To the reader: each result here is what a machine-learned model estimates the named functional would give, not a calculation or measurement. Some random noise has been added.

Based on estimated HSE06 hybrid DFT, the binding energy (positive = bound) for neutral defects for the silver–niobium complex (Ag_Hf–Nbᵢ) in monoclinic HfO₂ is estimated at 7.75 eV.
In the case of a substitutional P impurity at the Se site complexed with a Na interstitial in cubic ZnSe, the binding energy (positive if they attract) (between neutral defects) from estimated HSE06 hybrid DFT is 2.7 eV.
Applied to a F-for-O substitution adjacent to a Ca-for-Al substitution in theta-Al2O3, estimated HSE06 hybrid DFT gives the binding energy (positive if they attract) (between neutral defects) as 5.94 eV.
Q: What is the estimated HSE06 hybrid DFT interstitial-to-cluster binding energy for one O atom in an interstitial position trapped by the dopant-decorated vacancy PV in diamond-cubic Ge (Fd-3m) (remark: all defects neutral)? A: 1.79 eV.
The estimated r2SCAN meta-GGA data give the relaxed work of separation for Tl(0001) in contact with PtCoO₂(112̄0) across an interface containing C impurities at 1.0e15 cm⁻² (remark: not checked against measurements) as 0.0 J/m2.
Estimated r2SCAN+rVV10 puts the work of adhesion (energy per area to part the interface into relaxed surfaces, leaving the impurity where the energy is lower) for the Cd(0001)/B-terminated HfB₂(0001) stack with an amount of O equivalent to 1.08 ML between the layers (remark: this method has passed no lab check, and failed one on pairs that react) at 0.4 J/m2.
For N on a host lattice site at an interface site in the VGe₂/Si(110) stack (remark: an idealized interface), the interfacial dopant segregation energy expected from estimated r2SCAN meta-GGA is -2.29 eV.
For a system consisting of the Bi(0001)/B-terminated ZrB₂(0001) stack with 7.1e14 atoms/cm² of B between the layers (remark: this method has passed no lab check, and failed one on pairs that react), the estimated r2SCAN+rVV10 impurity-modified work of separation is about 0.36 J/m2.
The value we adopt for the estimated HSE06 hybrid DFT binding energy of the complex (energy cost of separating the pair) for neutral pair from neutral constituents of a Te–F defect pair (Te_O–F_i) in Cu2O (Pn-3m, #224) is 0.4 eV.
In the estimated r2SCAN+rVV10 description of the interface between Sn(100) and W-terminated WC(0001) containing Cl at 5.7 atoms per nm² (remark: this method has passed no lab check, and failed one on pairs that react), the interfacial work of separation (both surfaces relaxed, impurity retained by the one that binds it more strongly) is 0.8 J/m2.
If you need the total vacancy-dopant binding energy for the vacancy-dopant cluster BeSV in diamond cubic Si (Fd-3m) (remark: all defects neutral), estimated HSE06 hybrid DFT gives 4.6 eV.
